Au9In4AlMg15Hf5 (P4/mmm, #123)
functional: ML-DFT-r2SCAN
plasma frequency ω_p: 4.16 eV

P4/nmm HfSiS(001) deposited on P-3m1 Ba5Nb4O15(0001)
functional: ML-r2SCAN+rVV10
remark: this method failed a lab check
work of separation: 0.33 J/m²

calcium magnesium sulfide CaMg4S5 (P213, #198), (201)-oriented surface
functional: ML-r2SCAN+rVV10
specific surface energy: 0.78 J/m²

silver iron fluoride Ag2FeF5 (Immm, #71)
functional: ML-r2SCAN+U and HSE06
static relative permittivity: 8.5

α-In2Se3 monolayer (tetrahedral In down)/Cu(100)
functional: ML-r2SCAN+rVV10 with HSE06 band edges
remark: this method failed a lab check
electron injection barrier: 0.21 eV

ScHf3Be4Ge4 (Fmm2)
functional: ML-DFT-r2SCAN
B_0: 133 GPa

LaScO3/La0.5Bi0.5ScO3, strained to KNbO3 (001)
functional: an ML model of a dielectric-dependent hybrid + spin-orbit coupling
remark: this method failed a lab check
E_v(first layer) - E_v(second layer): -0.86 eV

Cs2GeSb (P212121)
functional: ML-r2SCAN and r2SCAN+rVV10
ion-clamped dielectric constant: 6.78

LaKFe2 intermetallic (Pmm2, #25)
functional: ML-DFT-r2SCAN
estimated energy gap: 0.00 eV

Pm-3m PrMg(110) contact on Cmce KO(111)
functional: ML-r2SCAN+rVV10 with HSE06 band edges
remark: this method failed a lab check; 4f levels left out
electron injection barrier: 2.63 eV

V(110) on a BaO-terminated BaTiO3(001) substrate
functional: ML-r2SCAN+rVV10 with HSE06 band edges
electron injection barrier: -0.06 eV

P63mc AlN(10-10)/I41/a CaMoO4(101) heterointerface, fit 2
functional: ML-r2SCAN+rVV10 with HSE06 band edges
E_v(film) - E_v(substrate): 2.02 eV

CuGa2Br4Cl2 (R3, #146)
functional: ML-r2SCAN+rVV10
modulus of rigidity: 6.7 GPa

copper vanadium sulfide Cu2VS3 (Cc, #9), copper on the vanadium site (Cu_V), at the defect's most favorable μ limit
functional: ML-r2SCAN with HSE06 band edges
remark: further charges may be stable
formation energy with the Fermi level at midgap: 1.19 eV

amorphous Si42Zn27Al17Ba14 oxide
functional: ML-r2SCAN with HSE06's shift
remark: a learned potential made the glass; this method failed a lab check
estimated Tauc gap: 4.77 eV

lanthanum aluminum germanide La2AlGe6 (C2/m, #12), (010)-oriented surface
functional: ML-DFT-r2SCAN
work function: 3.94 eV

CdCs6Te3Se7 (Cmmm, #65), selenium on the cadmium site (SeCd)
functional: ML-DD-RSH-CAM
remark: further charges may be stable
(+1/0) thermodynamic transition level above the valence band edge: 0.54 eV

VO4B (P3, #143)
functional: ML-r2SCAN+U
modulus of rigidity: 16.3 GPa

La2Ni3PdSb4 (P-4m2)
functional: ML-DFT-r2SCAN
estimated energy gap: 0.00 eV

Ba12Mg2ThAs8Te4 (P2), (100) surface
functional: an ML model of the study of adsorption in HSE06 (starting from r2SCAN+rVV10's structures)
HSE06 adsorption energy of S: -1.35 eV

Pd3Sn on c-BN(110)
functional: ML-DFT-r2SCAN
interfacial energy per unit area (γ_int): 3.91 J/m²

Fe(110) on a Sr-terminated SrZrO3(101) substrate
functional: ML-r2SCAN+rVV10
remark: this method failed a lab check
work of separation: 1.33 J/m²

LiMoPO6 (C2)
functional: ML-DFT-r2SCAN
ΔE_f: -2.26 eV/atom

amorphous Ti77Al18Zr5 oxynitride with 50% N
functional: ML-r2SCAN with HSE06's shift
remark: a learned potential made the glass; this method failed a lab check
estimated Tauc gap: 2.99 eV